Surrogate-model predictions for known or invented materials (not calculations)

With ML-r2SCAN+rVV10, we obtain for the interface between Cr(110) and TiSi-terminated Mn5Si3-type Ti5Si3(10−11) (remark: this method failed a lab check) an ideal work of separation of 3.64 J/m^2.